Approximate values from a learned model for materials that may not exist:

We ran ML-DFT-r2SCAN on Li4BaB2N4 [P-1] and found that its m_h* is 2.08 m₀.